# Predictions of a model fitted to DFT for possibly hypothetical materials (not calculations)

crystal & functional & remark & valence band offset (first layer relative to the second layer) [eV] \\
\hline
junction between β-(Al$_{0.625}$Ga$_{0.375}$)$_{2}$O$_{3}$ and β-(Al$_{0.75}$In$_{0.25}$)$_{2}$O$_{3}$, coherently strained to (010)-oriented β-Al$_{0.25}$Ga$_{1.75}$O$_{3}$ & an ML model of a dielectric-dependent hybrid + spin-orbit coupling & this method failed a lab check & 0.18 \\
junction between AgNbO$_{3}$ and SrZr$_{0.75}$Hf$_{0.25}$O$_{3}$, coherently strained to (001)-oriented SrTiO$_{3}$ & an ML model of a dielectric-dependent hybrid + spin-orbit coupling & this method failed a lab check & 1.29 \\
junction between KNbO$_{3}$ and CaZrO$_{3}$, coherently strained to (001)-oriented YScO$_{3}$ & an ML model of a dielectric-dependent hybrid + spin-orbit coupling & this method failed a lab check & 0.42 \\
junction between PbSn$_{0.75}$Ti$_{0.25}$O$_{3}$ and CaSnO$_{3}$, coherently strained to (001)-oriented PrScO$_{3}$ & an ML model of a dielectric-dependent hybrid + spin-orbit coupling & this method failed a lab check & 1.29 \\